Estimates for ideal, clean interfaces

ML-predicted r2SCAN+rVV10 run on hexagonal PdTe(10-10) with an A15 W(110) overlayer finished: work of separation = 2.92 J/m²
ML-predicted r2SCAN+rVV10 run on tetragonal SrGa4(101) with a hexagonal AlB2(10-11) overlayer finished: work of separation = 1.78 J/m²
ML-predicted r2SCAN+rVV10 run on cubic LaN(100) with a cubic InAs(100) overlayer finished: work of separation = 1.05 J/m²
ML-predicted r2SCAN+rVV10 run on P4/mbm Ta3B2(100) on P63/mmc Ti2InN(0001) finished: work of separation = 4.77 J/m²
ML-predicted r2SCAN+rVV10 run on cubic GaAs(110) with a rhombohedral Zr3O(11-23) overlayer (remark: this method failed a lab check: work of separation) finished: work of separation = 2.41 J/m²
ML-predicted r2SCAN+rVV10 run on cubic HgF2(111) with an orthorhombic Ni3B(010) overlayer (remark: this method failed a lab check: work of separation) finished: work of separation = 2.26 J/m²
ML-predicted r2SCAN+rVV10 run on cubic RbH(110) with an orthorhombic Pt2Ge3(100) overlayer (remark: this method failed a lab check: work of separation) finished: work of separation = 1.28 J/m²
ML-predicted r2SCAN+rVV10 run on body-centered cubic Ta(110) with a hexagonal Tm(10-10) overlayer finished: work of separation = 3.2 J/m²
ML-predicted r2SCAN+rVV10 run on R-3m B13C2(0001) on Fm-3m ThP(100) finished: work of separation = 2.31 J/m²
ML-predicted r2SCAN+rVV10 run on I4/mmm ZrH2(101) on P41212 TeO2(100) (remark: this method failed a lab check: work of separation) finished: work of separation = 1.81 J/m²
ML-predicted r2SCAN+rVV10 run on orthorhombic Zn2SnO4(100) [spinel (110)] with an orthorhombic Ni2Si(001) overlayer (remark: this method failed a lab check: work of separation) finished: work of separation = 2.11 J/m²
ML-predicted r2SCAN+rVV10 run on cubic Ge(111) with an orthorhombic SiS2(100) overlayer finished: work of separation = 0.3 J/m²
ML-predicted r2SCAN+rVV10 run on AgMg(110)/SrVO3(110) (cubic perovskite type) (remark: this method has passed no lab check, and failed one on pairs that react) finished: work of separation = 1.23 J/m²
ML-predicted r2SCAN+rVV10 run on cubic CsBr(110) with a spinel ZnCr2O4(100) overlayer finished: work of separation = 0.57 J/m²
ML-predicted r2SCAN+rVV10 run on B1 NdS(100) with a cubic ZrN(100) overlayer finished: work of separation = 1.09 J/m²
ML-predicted r2SCAN+rVV10 run on rhombohedral NaTmS2(0001) with a rhombohedral RbLuO2(10-14) overlayer finished: work of separation = 0.78 J/m²
ML-predicted r2SCAN+rVV10 run on body-centered cubic W(100) with a cubic Nb3Al2C(100) overlayer finished: work of separation = 6.07 J/m²
ML-predicted r2SCAN+rVV10 run on trigonal Ge2Sb2Te5(0001) with an orthorhombic ScGe2(021) overlayer (remark: this method failed a lab check: work of separation) finished: work of separation = 0.5 J/m²
ML-predicted r2SCAN+rVV10 run on Fm-3m CoSi2(111) on R-3 MgPdF6(0001) (remark: this method failed a lab check: work of separation) finished: work of separation = 3.69 J/m²
ML-predicted r2SCAN+rVV10 run on monoclinic Pd7Se2(100) with a monoclinic TaTe2(20-1) overlayer finished: work of separation = 1.2 J/m²
ML-predicted r2SCAN+rVV10 run on tetragonal LuVO4(100) with a t-ZrO2(101) overlayer finished: work of separation = 1.37 J/m²
ML-predicted r2SCAN+rVV10 run on orthorhombic SiS2(010) with a full-Heusler Co2FeGa(100) overlayer (remark: this method failed a lab check: work of separation) finished: work of separation = 1.53 J/m²
ML-predicted r2SCAN+rVV10 run on Re(0001) on NaCl(001) (rock salt structure) (remark: this method failed a lab check: a work of adhesion's change between two substrates) finished: work of separation = 0.37 J/m²
ML-predicted r2SCAN+rVV10 run on P63/mmc Ta4AlC3(0001) on P63/mcm Zr5Si3(10-10) finished: work of separation = 4.42 J/m²
ML-predicted r2SCAN+rVV10 run on tetragonal AgLaOS(102) with a tetragonal V3B2(110) overlayer (remark: this method failed a lab check: work of separation) finished: work of separation = 2.69 J/m²
ML-predicted r2SCAN+rVV10 run on MgCu2-type YNi2(100) with an orthorhombic Mo2C(111) overlayer finished: work of separation = 3.96 J/m²
ML-predicted r2SCAN+rVV10 run on P-6m2 MoP(10-10) on P-3m1 CaCd2Sb2(01-11) (remark: this method failed a lab check: work of separation) finished: work of separation = 1.02 J/m²
ML-predicted r2SCAN+rVV10 run on orthorhombic TiGe2(001) with a bcc Cs(111) overlayer finished: work of separation = 0.88 J/m²
ML-predicted r2SCAN+rVV10 run on ε-Ni3N(11-21) with a hexagonal YCu5(10-10) overlayer finished: work of separation = 3.72 J/m²
ML-predicted r2SCAN+rVV10 run on cubic CsPbCl3(100) with a B3 BeTe(100) overlayer finished: work of separation = 0.98 J/m²
ML-predicted r2SCAN+rVV10 run on orthorhombic SiS2(010) with a cubic MgAl2O4(110) overlayer finished: work of separation = 0.33 J/m²
ML-predicted r2SCAN+rVV10 run on AgMg(110)/Ta2C(0001) (anti-CdI2 type) (remark: this method has passed no lab check, and failed one on pairs that react) finished: work of separation = 3.26 J/m²